Rough figures, taken from calculations and perturbed at random

Calculations on Al on Si's site next to interstitial F in 4H-SiC (P63mc) with approximate HSE06 yield a binding energy for all-neutral constituents of 3.16 eV. Calculations on the nearest-neighbour pair of a single Cl atom replacing S and the Re-on-W substitution in bulk 2H-WS2 with approximate HSE06 (remark: the donor level of Re_W is probably too deep) yield a charge-neutral pair binding energy of 0.89 eV. Calculations on Mg replacing a Si atom beside B at a Si site in β-Si3N4 with approximate HSE06 yield a E_B (neutral) of 0.71 eV. With approximate HSE06, we obtain for the first-neighbour pair formed by Lu at a site normally held by Hf and Mg at a site normally held by Hf in monoclinic HfO2 a binding energy (Fermi level at the conduction band's bottom) of -0.43 eV. With approximate HSE06, we obtain for B in place of one Al atom paired with the N vacancy in wurtzite AlN (remark: B_Al–v_N can rearrange into a lower defect) a fixed-charge binding energy (q = +1) of 1.31 eV. With approximate HSE06, we obtain for the first-neighbour pair formed by Ga at a site normally held by Si and an interstitial H atom in alpha-quartz SiO2 (P3221) a fixed-charge binding energy for Ga_Si(0) + H_i(+1) → Ga_Si–H_i(+1) of 0.9 eV. With approximate HSE06, we obtain for the nearest-neighbour configuration of the Se-on-As substitution and Ga occupying one As site in zinc-blende GaAs a binding energy of the -1 complex of 0.34 eV. Calculations on the 1NN complex of Cl substituting for O with a single Na atom replacing Zn in wurtzite ZnO with approximate HSE06 (remark: a level of Na_Zn may be missing) yield a charge-neutral pair binding energy of 2.82 eV. With approximate HSE06, we obtain for P on the N site beside F at a N site in hexagonal GaN a binding energy with pair and constituents neutral of 1.18 eV.